{"formula": "CsLaCdS3", "sg": "Cmcm, #63", "xc": "ML-r2SCAN+rVV10", "elastic constant (C66) [GPa]": 14.5}